Surrogate-model predictions

zinc-blende silicon carbide, defect pair of Cl substituting for C and O substituting for C (Cl_C–O_C); ML-DFT-HSE06 (remark: shallow levels aren't counted); (+3/+5) CTL below the CBM: 1.84 eV
wurtzite BeO in P63mc, Na on Be's site next to interstitial C; ML-DFT-HSE06 (remark: shallow levels aren't counted); (−3/−1) CTL below the CBM: 2.58 eV
cubic yttrium(III) oxide, defect pair of a C interstitial and a Li interstitial (C_i–Li_i); ML-predicted DFT-HSE06 (remark: shallow levels aren't counted); (0/+1) CTL below the CBM: 2.37 eV
wurtzite aluminum nitride in P6_3mc, hexagonal, defect pair of In substituting for Al and Sn substituting for Al (In_Al–Sn_Al); ML-predicted DFT-HSE06 (remark: shallow levels aren't counted); (−1/+1) CTL below the CBM: 1.16 eV
alpha-quartz silicon dioxide, defect pair of As substituting for O and P substituting for O (As_O–P_O); ML-estimated DFT-HSE06 (remark: shallow levels aren't counted); (0/+1) CTL below the CBM: 4.67 eV
2H-tungsten disulphide in P6_3/mmc, hexagonal, defect pair of Cu substituting for W and Ga substituting for W (Cu_W–Ga_W); ML-predicted DFT-HSE06 (remark: shallow levels aren't counted); (−3/−2) CTL below the CBM: 0.57 eV
monoclinic HfO2 in P21/c, Li on Hf's site next to interstitial Co; ML-estimated DFT-HSE06 (remark: shallow levels aren't counted); (−1/0) CTL below the CBM: 3.54 eV
tetragonal strontium titanium oxide in I4/mcm, tetragonal, defect pair of Mg substituting for Ti and Y substituting for Sr (Mg_Ti–Y_Sr); ML-predicted DFT-HSE06 (remark: shallow levels aren't counted); (−1/+1) CTL below the CBM: 2.67 eV